Predictions of a model fitted to DFT for possibly hypothetical materials:

We ran ML-r2SCAN+rVV10 on amorphous Al2O3–HfO2–TiO2–MgO (37 mol% Al2O3, 24.7 mol% HfO2, 21.9 mol% TiO2, 16.4 mol% MgO) (remark: a learned potential made the glass) and found that its ρ is 4.75 g/cm^3.
We ran ML-r2SCAN+rVV10 on amorphous Ag7Te93 (remark: a learned potential made the glass) and found that its ρ is 6.08 g/cm^3.
When amorphous Ti73W14Zn13 oxide is calculated with ML-r2SCAN+rVV10 (remark: a learned potential made the glass), the ρ is 4.65 g/cm^3.
When amorphous Co48B27Ta10P15 is calculated with ML-DFT (r2SCAN) (remark: a learned potential made the glass), the ρ is 8.85 g/cm^3.
We ran ML-r2SCAN+rVV10 on amorphous B44Si42La14 oxide (remark: a learned potential made the glass) and found that its ρ is 2.85 g/cm^3.
When amorphous Y2O3-Al2O3-La2O3 (molar ratio 47:39:14) is calculated with ML-r2SCAN+rVV10 (remark: a learned potential made the glass), the ρ is 4.68 g/cm^3.
When amorphous Cr79Si15Zr6 oxynitride with 50% N is calculated with ML-r2SCAN+rVV10 (remark: a learned potential made the glass), the ρ is 4.46 g/cm^3.
We ran ML-r2SCAN+rVV10 on amorphous B2O3–GeO2–SiO2 (41.8 mol% B2O3, 48.2 mol% GeO2, 9.9 mol% SiO2) (remark: a learned potential made the glass) and found that its ρ is 2.59 g/cm^3.